Crystal  Theory  Electron barrier [eV]
Cu(001) on In2O3(11−20) (corundum structure)  ML-r2SCAN+rVV10 with HSE06 band edges  -0.44